crystal, method, remark, separation work [J/m²]
YAg(110)/AgGaTe₂(110) junction, ML-r²SCAN+rVV10, this method failed a lab check, 1.70
InP(100)/AlInAs₂(100) [zincblende (110)] junction, ML-r²SCAN+rVV10, this method failed a lab check, 1.36
Pm-3n V3Sn(100) on Pm-3m Ca3PN(100), ML-r²SCAN+rVV10, this method failed a lab check, 2.18
Nb₂Se(001)/Na₃P(101̄0) junction, ML-r²SCAN+rVV10, this method failed a lab check, 0.69
P4/mmm CoPt(101) on Fm-3m CaF2(111), ML-r²SCAN+rVV10, this method failed a lab check, 0.62
PtSi(011)/cubic C(111) junction, ML-r²SCAN+rVV10, this method failed a lab check, 4.14
V₂AlC(0001)/Si(110) junction, ML-r²SCAN+rVV10, this method failed a lab check, 4.22
"LaMg₃(100)/As₂Te₃(001) junction, fit 2", ML-r²SCAN+rVV10, this method failed a lab check, 2.30
Im-3m Mo(111) on Pnma Sr2Ge(100), ML-r²SCAN+rVV10, this method failed a lab check, 2.05
GaP(110)/Sr₃Ti₂O₇(001) junction, ML-r²SCAN+rVV10, this method failed a lab check, 0.76
GdTaO₄(001)/RaF₂(110) junction, ML-r²SCAN+rVV10, this method failed a lab check, 0.76
SrGa₄(112)/Gd₃NbO₇(111) junction, ML-r²SCAN+rVV10, this method failed a lab check, 1.15
Ca₄As₂O(001)/Cs₂Se₃(010) junction, ML-r²SCAN+rVV10, this method failed a lab check, 0.50
P6/mmm YSi2(10-11) on P213 OsSi(110), ML-r²SCAN+rVV10, this method failed a lab check, 2.89
Ca₂V₂O₇(101)/rhombohedral InSe(0001) junction, ML-r²SCAN+rVV10, this method failed a lab check, 0.24
"HfSe₂(0001)/ScGe(001) junction, fit 2", ML-r²SCAN+rVV10, this method failed a lab check, 0.67
F-43m InAs(110) on C2/c Bi2Ti4O11(201), ML-r²SCAN+rVV10, this method failed a lab check, 0.46
TiSi₂(010) [Cmcm]/Sr₃BiN(110) junction, ML-r²SCAN+rVV10, this method failed a lab check, 1.05
NdCd(110)/Ag₃AsS₃(112̄0) junction, ML-r²SCAN+rVV10, this method failed a lab check, 2.12
Nb₃Si₂(100)/Cs₂PtCl₆(110) junction, ML-r²SCAN+rVV10, this method failed a lab check, 1.68
ZrB₁₂(100)/ScTe(101̄0) junction, ML-r²SCAN+rVV10, this method failed a lab check, 1.28
Ag₃Sn(001)/AgCoO₂(0001) junction, ML-r²SCAN+rVV10, this method failed a lab check, 2.10
"Al(111)/hexagonal NbP(0001) junction, fit 4", ML-r²SCAN+rVV10, this method failed a lab check, 3.92
Mg(0001)/CuGaSe₂(103) junction, ML-r²SCAN+rVV10, this method failed a lab check, 1.11
SrCN₂(011̄2)/CuBr(110) junction, ML-r²SCAN+rVV10, this method failed a lab check, 0.66
AlTaO₄(010)/AuSn(0001) junction, ML-r²SCAN+rVV10, this method failed a lab check, 0.79
P-43m Cu3TaS4(100) on Fd-3m Ge(100), ML-r²SCAN+rVV10, this method failed a lab check, 0.75
I-42d CuAlSe2(101) on P21/c La2SiO5(10-1), ML-r²SCAN+rVV10, this method failed a lab check, 0.89
Pr(0001)/LiTl(100) junction, ML-r²SCAN+rVV10, this method failed a lab check, 1.83
Pd(100)/AgAuF₄(100) junction, ML-r²SCAN+rVV10, this method failed a lab check, 1.34
W₅Si₃(101)/TeO₂(110) junction, ML-r²SCAN+rVV10, this method failed a lab check, 2.69
LaScO₃(100)/CeO₂(110) junction, ML-r²SCAN+rVV10, this method failed a lab check, 1.54